Formula, Functional, Remark, Ideal work of separation [J m-2]
2L-TeZrSe4, ML-r2SCAN+rVV10, this method failed a lab check, 0.277
2L-GaSnS3, ML-r2SCAN+rVV10, this method failed a lab check, 0.274
bilayer CuC6N6H4O2, ML-r2SCAN+rVV10, this method failed a lab check, 0.263
2L-PdTe, ML-r2SCAN+rVV10, this method failed a lab check, 0.761
2L-NbPd2S3, ML-r2SCAN+rVV10, this method failed a lab check, 0.395
bilayer TaOsNb2, ML-r2SCAN+rVV10, this method failed a lab check, 0.423
2L-ScAgH2S6, ML-r2SCAN+rVV10, this method failed a lab check, 0.272
2L-Al2Te3, ML-r2SCAN+rVV10, this method failed a lab check, 0.221